Bi(0001) on Ta3N5(011) was studied in ML-r2SCAN+rVV10 (remark: this method failed a lab check), where its W_sep equals 0.5 J/m².

Within ML-r²SCAN, Ag4Ni6Al23 (001) [C2/m] is found to have a work function of 4.4 eV.

Within an ML model of a dielectric-dependent hybrid with spin–orbit coupling, the junction between β-Al0.75In0.5Ga0.75O3 and β-In0.5Ga1.5O3 (substrate: β-AlIn0.25Ga0.75O3(001)) (remark: this method failed a lab check) is found to have a valence-band offset (β-Al0.75In0.5Ga0.75O3 minus β-In0.5Ga1.5O3) of 0.0 eV.

Bi-site Zr (Zr_Bi) in BiCuO2 [P21/m] was studied in ML-DD-RSH-CAM (remark: further charges may be stable), where its E(+1/0) - E_VBM equals 2.4 eV.

Within ML-r2SCAN with HSE06 band edges, a CuZn contact on 6H-SiC(0001) (remark: this method failed a lab check) is found to have an n-SBH of 1.2 eV.

Cs4Ca2Si3SnS12 [P21/c] was studied in ML-r2SCAN+rVV10, where its formation energy per atom equals -1.4 eV per atom.

Within ML-r2SCAN+rVV10, NiAl(110) on corundum-structured Ga2O3(0001) (remark: this method failed a lab check) is found to have a W_sep of 1.5 J/m².

Within ML-r2SCAN+rVV10 with HSE06 band edges, TiAl(101) on LiTaO3(10−10) is found to have an n-SBH of 0.8 eV.